Surrogate-model predictions

- wurtzite GaN (P63mc), Re on Ga's site next to interstitial Li: ML-HSE06 binding energy (positive if they attract) (Re_Ga(+3) + Li_i(+1) → Re_Ga–Li_i(+4)) -1.41 eV
- rutile SnO2, Se_O–Si_Sn: surrogate HSE06 binding energy (positive if they attract) (Se_O(+4) + Si_Sn(0) → Se_O–Si_Sn(+4)) 1.67 eV
- 3C-SiC (F-43m, No. 216), Cl_C–Cl_C: ML-predicted HSE06 binding energy (positive if they attract) (Cl_C(+1) + Cl_C(+1) → Cl_C–Cl_C(+2)) 0.23 eV
- β-Si3N4, As_N–Ti_Si: ML-predicted HSE06 binding energy (positive if they attract) (Fermi level at mid-gap) 0.28 eV
- zinc blende InP (F-43m, No. 216), Al_In–Mg_In: ML-HSE06 binding energy (positive if they attract) (Fermi level at mid-gap) -0.01 eV
- C (Fd-3m, No. 227), O_C–K_i: ML-estimated HSE06 binding energy (positive if they attract) (between neutral defects) 4.63 eV
- cubic CeO2, Ga_Ce–Zr_Ce: ML-HSE06 binding energy (positive if they attract) (between neutral defects) 0.41 eV
- beta-Ga2O3, C_Ga–Cl_O: ML-estimated HSE06 binding energy (positive if they attract) (C_Ga(+1) + Cl_O(+1) → C_Ga–Cl_O(+2)) 0.4 eV
- monoclinic HfO2 (P21/c), interstitial Cu next to interstitial Li: ML-estimated HSE06 binding energy (positive if they attract) (Fermi level at the conduction band's bottom) 0.32 eV
- zinc-blende ZnSe (F-43m), Cl on Se's site next to Y on Zn's site: ML-HSE06 binding energy (positive if they attract) (Cl_Se(+1) + Y_Zn(+1) + 2 e⁻ → Cl_Se–Y_Zn(0)) 0.17 eV
- 2H-MoS2 (P6_3/mmc, No. 194), Cl_S–O_S: ML-HSE06 binding energy (positive if they attract) (Fermi level at mid-gap) 0.16 eV
- m-ZrO2, defect pair of interstitial Na and interstitial vanadium: surrogate HSE06 binding energy (positive if they attract) (between neutral defects) 0.81 eV
- alpha-quartz SiO2 (P3_221, No. 154), I_O–Nb_Si: ML-predicted HSE06 binding energy (positive if they attract) (I_O(0) + Nb_Si(-1) → I_O–Nb_Si(-1)) 1.6 eV
- zinc-blende GaAs (F-43m), Cu on Ga's site next to Re on Ga's site: estimated HSE06 binding energy (positive if they attract) (Fermi level at mid-gap) 0.64 eV
- alpha-Al2O3 (R-3c, No. 167), C_O–Cu_i: surrogate HSE06 binding energy (positive if they attract) (C_O(+4) + Cu_i(+2) → C_O–Cu_i(+6)) -2.28 eV
- rhombohedral LaAlO3, Li_Al–H_i: estimated HSE06 binding energy (positive if they attract) (between neutral defects) 5.41 eV
- h-BN, Ag_B–V_B: ML-estimated HSE06 binding energy (positive if they attract) (Fermi level at the conduction band's bottom) -1.06 eV
- zinc blende SiGe (F-43m, No. 216), H_i–K_i, ordered alloy: ML-estimated HSE06 binding energy (positive if they attract) (between neutral defects) 1.61 eV
- diamond-cubic Ge, As_Ge–F_Ge: surrogate HSE06 binding energy (positive if they attract) (As_Ge(+1) + F_Ge(0) → As_Ge–F_Ge(+1)) 1.07 eV
- hexagonal La2O3 (P-3m1, No. 164), C_La–C_i: ML-predicted HSE06 binding energy (positive if they attract) (C_La(+1) + C_i(0) → C_La–C_i(+1)) 2.88 eV
- cubic Sc2O3 (Ia-3, No. 206), Mn_Sc–Ni_i: ML-estimated HSE06 binding energy (positive if they attract) (Mn_Sc(0) + Ni_i(+2) → Mn_Sc–Ni_i(+2)) 0.67 eV
- InGaZnO4 (P2/m, No. 10), In_Ga–Zr_Ga, ordered alloy: ML-predicted HSE06 binding energy (positive if they attract) (between neutral defects) 0.05 eV
- HfZrO4 (Pc), N on O's site next to Ta on Zr's site, an ordered alloy: ML-HSE06 binding energy (positive if they attract) (Fermi level at the host's own trapped hole's level) -0.79 eV
- cubic Y2O3 (Ia-3, No. 206), Cl_O–Ga_Y: ML-predicted HSE06 binding energy (positive if they attract) (between neutral defects) 1.48 eV